Estimated by a model fitted to DFT

With ML-predicted HSE06, we obtain for a pair made of substitutional lanthanum on the hafnium site and substitutional iron on the hafnium site (La<sub>Hf</sub>–Fe<sub>Hf</sub>) in monoclinic HfO<sub>2</sub> (P2<sub>1</sub>/c, monoclinic) (remark: shallow levels aren't counted) a (+2/+1) thermodynamic transition level above the valence band edge of 0.12 eV. With ML-HSE06, we obtain for vanadium migration by the interstitial mechanism in SiC (P63mc) (4H, charge +3) a migration barrier of 2.96 eV. With surrogate HSE06, we obtain for F on Si's site next to In on Si's site in diamond cubic Si (Fd-3m) (remark: shallow levels aren't counted) a donor ionization energy (+1/0) of 0.48 eV.